Estimates for ideal, clean interfaces

We ran ML-r2SCAN+rVV10 on a film of Pnma diniobium carbide (100) on I41/a strontium molybdate (101) (remark: this method failed a lab check: work of separation) and found that its work of separation is 1.85 J/m². We ran ML-r2SCAN+rVV10 on a film of Pm-3m TiRu (111) on R-3 MgPSe3 (0001) (remark: this method failed a lab check: work of separation) and found that its work of separation is 2.43 J/m². We ran ML-r2SCAN+rVV10 on a film of R-3m antimony (0001) on C2/c zirconium molybdate (20-1) (remark: this method failed a lab check: work of separation) and found that its work of separation is 0.48 J/m². When a film of I4/mcm Ir3Si (001) on Pbca hafnium oxide (010) is calculated with ML-r2SCAN+rVV10 (remark: this method failed a lab check: work of separation), the work of separation is 2.6 J/m². We ran ML-r2SCAN+rVV10 on the Pt3Sn (111)–rhenium diboride (11−20) (rhenium diboride structure) interface (remark: this method has passed no lab check, and failed one on pairs that react) and found that its work of separation is 3.91 J/m². We ran ML-r2SCAN+rVV10 on a film of Im-3m molybdenum (110) on P63/mmc cobalt (0001) and found that its work of separation is 5.14 J/m². When a film of Pm-3m VTc (111) on P-3m1 BaMg2Sb2 (0001) is calculated with ML-r2SCAN+rVV10 (remark: this method failed a lab check: work of separation), the work of separation is 2.31 J/m². We ran ML-r2SCAN+rVV10 on a film of Fd-3m LaPt2 (111) on Pm-3n trivanadium silicide (111) and found that its work of separation is 3.08 J/m². When Pnma PdSi(011) on Pnma Cd2GeAs4(001) is calculated with ML-r2SCAN+rVV10 (remark: this method failed a lab check: work of separation), the work of separation is 1.15 J/m². We ran ML-r2SCAN+rVV10 on P6/mmm SrPd5(0001) on Fm-3m TaC(100) and found that its work of separation is 2.93 J/m². We ran ML-r2SCAN+rVV10 on a film of Im-3m vanadium (100) on C2/m CuNbO3 (021) (remark: this method failed a lab check: work of separation) and found that its work of separation is 3.01 J/m². We ran ML-r2SCAN+rVV10 on a film of Fm-3m rhodium (110) on I41/a SrZnF4 (101) (remark: this method failed a lab check: work of separation) and found that its work of separation is 1.2 J/m². When P6/mmm FeSn(20-21) on Pnma Ca2Sn(001) is calculated with ML-r2SCAN+rVV10 (remark: this method failed a lab check: work of separation), the work of separation is 1.42 J/m². We ran ML-r2SCAN+rVV10 on Ibam SiS2(100) on Fdd2 PtF4(010) and found that its work of separation is 0.48 J/m². When a film of F-43m yttrium platinum antimonide (100) on Fm-3m potassium chloride (100) is calculated with ML-r2SCAN+rVV10, the work of separation is 0.57 J/m². When the cerium (111)–potassium bromide (110) (rock salt structure) interface is calculated with ML-r2SCAN+rVV10 (remark: this method failed a lab check: a work of adhesion's change between two substrates), the work of separation is 0.49 J/m².